crystal	symmetry	case	functional	result
Cr$_3$W$_2$O$_{10}$	No. 102	O vacancy diffusion, ion charge: -2, path: the easiest	ML-r2SCAN+U on a learned potential's paths	activation barrier for hopping 1.26 eV
EuAuGe	No. 62	-	ML-r2SCAN+rVV10	E$_f$ -0.79 eV/atom